Surrogate-model predictions

zinc-blende ZnS in F-43m, Ba on Zn's site next to interstitial Mn
functional: surrogate HSE06
remark: shallow levels aren't counted
(+3/+2) level relative to the valence band maximum: 0.18 eV

cubic ZnTe in F-43m, substitutional boron impurity at the zinc site next to a tellurium monovacancy
functional: estimated HSE06
remark: shallow levels aren't counted
(+1/-1) level relative to the valence band maximum: 1.93 eV